Na2Ca4N (I4_1/amd) by ML-DFT (r2SCAN) -> Young's modulus 26.8 GPa
TeB12 (Fm-3m) by ML-DFT (r2SCAN) -> Young's modulus 397 GPa